{"compound": "a-NbGeSe (atomic ratio Nb:Ge:Se = 33:31:36)", "method": "ML-r2SCAN with HSE06's shift", "remark": "a learned potential made the glass; this method failed a lab check", "estimated Tauc gap [eV]": 1.79}
{"compound": "a-Hf–Al–Nb–O (16.3 at.% Hf, 16 at.% Al, 3.2 at.% Nb and 64.5 at.% O)", "method": "ML-r2SCAN with HSE06's shift", "remark": "a learned potential made the glass; this method failed a lab check", "estimated Tauc gap [eV]": 4.50}
{"compound": "a-Si–Mg–O–N (28.9 at.% Si, 9.6 at.% Mg, 49.1 at.% O and 12.3 at.% N)", "method": "ML-r2SCAN with HSE06's shift", "remark": "a learned potential made the glass; this method failed a lab check", "estimated Tauc gap [eV]": 5.70}
{"compound": "a-Ge–Si–O (25.7 at.% Ge, 7.7 at.% Si and 66.7 at.% O)", "method": "ML-r2SCAN with HSE06's shift", "remark": "a learned potential made the glass; this method failed a lab check", "estimated Tauc gap [eV]": 5.20}
{"compound": "amorphous Ge48Te27Se25", "method": "ML-r2SCAN with HSE06's shift", "remark": "a learned potential made the glass; this method failed a lab check", "estimated Tauc gap [eV]": 0.54}
{"compound": "a-Al–Hf–O–N (40.2 at.% Al, 4.5 at.% Hf, 27.7 at.% O and 27.7 at.% N)", "method": "ML-r2SCAN with HSE06's shift", "remark": "a learned potential made the glass; this method failed a lab check", "estimated Tauc gap [eV]": 4.17}
{"compound": "a-Si–Ge–P–O (22.1 at.% Si, 8.6 at.% Ge, 2.3 at.% P and 67.1 at.% O)", "method": "ML-r2SCAN with HSE06's shift", "remark": "a learned potential made the glass; this method failed a lab check", "estimated Tauc gap [eV]": 5.98}
{"compound": "a-Si–Hf–O (19.7 at.% Si, 13.7 at.% Hf and 66.7 at.% O)", "method": "ML-r2SCAN with HSE06's shift", "remark": "a learned potential made the glass; this method failed a lab check", "estimated Tauc gap [eV]": 6.11}
{"compound": "a-Hf–Si–O (29.7 at.% Hf, 3.7 at.% Si and 66.7 at.% O)", "method": "ML-r2SCAN with HSE06's shift", "remark": "a learned potential made the glass; this method failed a lab check", "estimated Tauc gap [eV]": 5.57}
{"compound": "a-SnGeTeSe (atomic ratio Sn:Ge:Te:Se = 18:33:24:25)", "method": "ML-r2SCAN with HSE06's shift", "remark": "a learned potential made the glass; this method failed a lab check", "estimated Tauc gap [eV]": 0.54}
{"compound": "a-LaGeTe (atomic ratio La:Ge:Te = 35:16:49)", "method": "ML-r2SCAN with HSE06's shift", "remark": "a learned potential made the glass; this method failed a lab check", "estimated Tauc gap [eV]": 1.58}
{"compound": "a-SiAsSe (atomic ratio Si:As:Se = 62:15:23)", "method": "ML-r2SCAN with HSE06's shift", "remark": "a learned potential made the glass; this method failed a lab check", "estimated Tauc gap [eV]": 1.46}